Estimates, from a fitted model

# ML-estimated Debye temperature [K]; ML-estimated volume modulus [GPa]; ML-estimated linear thermal expansion coefficient [10⁻⁶/K]
AlBAu (No. 63): 335 160 10.5
Cu2LaNi2: 248 96 13.2
In-Sn compound In₀.₂Sn₀.₈: 148 47.1 21.9
SrReH₄ClO₆ (No. 63): 259 29.1 22.2
Ca₁₀B₃Pt₇: 233 73 14.5
BaGa3: 261 43.8 18.5
Y-V-In compound Y₂V₂In: 290 80 10.4
Rb₈GeS₆: 171 19.8 29.9
ErB₂N₂: 561 167 8.1
Te₀.₂₇Se₀.₇₃: 159 17.4 28.0
Ca₂Os₂N₇ (calcium osmium nitride): 422 142 9.4
Ti-Zr compound Ti₀.₉Zr₀.₁: 356 101 8.6
Mn-Co compound MnCo: 466 168 10.2
Pt₉Ge₂ (platinum germanide) (No. 62): 216 239 10.3
LaCu₀.₃₈₄Cs₀.₀₁₆Te₂ (lanthanum copper cesium telluride): 211 52 14.4
Co₆Mo₆N (cobalt molybdenum nitride) (No. 227): 463 308 8.7